# Estimates from a network trained on simulations (not simulated directly)

1. Cs4Mg3Sn4Hg7Te16Se4 (R3, no. 146): ML-r²SCAN+rVV10 shifted to the HSE06 gap static refractive index n(0) 2.74
2. Tl2PaF6 (thallium protactinium fluoride) (P2_1/c, no. 14): ML-r²SCAN+rVV10 shifted to the HSE06 gap static refractive index n(0) 1.69
3. Cs2HgGe (Cmcm): ML-r²SCAN shifted to the HSE06 gap static refractive index n(0) 3.05
4. TlAuPuSe3 (thallium gold plutonium selenide) (Cmcm, no. 63): ML-r²SCAN+rVV10 shifted to the HSE06 gap static refractive index n(0) 3.42
5. Pb3SiO4I2 (C2, no. 5): ML-r²SCAN shifted to the HSE06 gap+SOC static refractive index n(0) 2.25
6. PtSc2ZrO6 (Cmmm): ML-r²SCAN shifted to the HSE06 gap static refractive index n(0) 2.24
7. La3IrS6 (lanthanum iridium sulfide) (P2_1/m, no. 11): ML-r²SCAN shifted to the HSE06 gap+SOC static refractive index n(0) 2.84
8. AlV3O9 (aluminum vanadium oxide) (Cc, no. 9): ML-r²SCAN shifted to the HSE06 gap static refractive index n(0) 2.00
9. Fr2Be3Tl4Br8Cl4 (P-1, no. 2): ML-r²SCAN shifted to the HSE06 gap+SOC static refractive index n(0) 1.92
10. RbCrBiF (P3m1): ML-r²SCAN+rVV10 shifted to the HSE06 gap static refractive index n(0) 3.12
11. IrBr2Cl (P63/mcm): ML-r²SCAN+rVV10 shifted to the HSE06 gap static refractive index n(0) 2.30
12. LiAsO3 (Pnma): ML-r²SCAN shifted to the HSE06 gap static refractive index n(0) 1.90